Machine-learning estimates, not calculations

Formula	Case	Theory	Result
polar orthorhombic HfO2	Te at an O site beside substitutional P on the Hf sublattice	ML-HSE06	fixed-charge binding energy (q = -5) 1.3 eV
wurtzite GaN	F in place of one N atom paired with an extra, interstitial Fe atom	surrogate HSE06	binding energy of the pair in charge state +4 -1.85 eV